Calculated results with some random noise added

* Hf0.5Zr0.5O2 in hafnia's polar orthorhombic form, with Hf and Zr in alternate (001) planes, C occupying one O site as a nearest neighbour of Y at a site normally held by Zr: approximate HSE06 transition level above valence band (-2/-3) 3.77 eV
* zincite (ZnO), Cu atom occupying a Zn site: approximate HSE06 (remark: at or just beyond a band edge in HSE06) E(0/-1) − E_VBM 2.88 eV
* diamond-cubic Ge [Fd-3m], In-on-Ge substitution and one N atom in place of a host Ge atom on neighbouring sites: approximate HSE06 (remark: at or just beyond a band edge in HSE06) location of ε(-1/-2) above the valence band edge 0.79 eV
* 2H-MoS2, complex of P at a site normally held by S and a single O atom replacing S at nearest-neighbour separation: approximate HSE06 0/-1 thermodynamic level (from VBM) -0.23 eV
* bixbyite Y2O3, interstitial O: approximate HSE06 +1/0 thermodynamic level (from VBM) 0.48 eV
* α-quartz SiO2, complex of magnesium replacing a silicon atom and a lithium atom at an interstitial site: approximate HSE06 transition level for 0/-1 relative to the VBM 2.73 eV
* monoclinic HfO2, Mg_Hf substitutional defect in the first coordination shell of a single La atom replacing Hf: approximate HSE06 (remark: the host may rearrange around La_Hf–Mg_Hf(-1)) -1/-3 charge-state transition energy above the VBM 1.8 eV
* anatase TiO2, Al on the Ti sublattice with the N_O substitutional defect as its nearest neighbour: approximate HSE06 transition level above valence band (+4/+1) 2.08 eV